Estimated by a model fitted to DFT

When a single Mn interstitial in the first coordination shell of F occupying one O site in polar orthorhombic HfO2 is calculated with surrogate HSE06 (remark: shallow levels aren't counted), the ε(-2/-3) above the valence band maximum is 5.74 eV.